Compound; Method; Free energy of solute segregation to grain boundaries [eV]
Sb in the Ta matrix (T = 650 K); ML-DFT (r2SCAN); -0.71
F in the Ta matrix (T = 900 K); ML-DFT (r2SCAN); -1.36
Hg in the Ni matrix (T = 450 K); ML-DFT (r2SCAN); -0.82
Li in the Pd matrix (T = 400 K); ML-DFT (r2SCAN); -0.04
K in Au at 400 K; ML-DFT (r2SCAN); -1.05
Mo in the Ru matrix (T = 550 K); ML-DFT (r2SCAN); -0.16
Sn in the Al matrix (T = 700 K); ML-DFT (r2SCAN); -0.66
Te in the Al matrix (T = 900 K); ML-DFT (r2SCAN); -1.07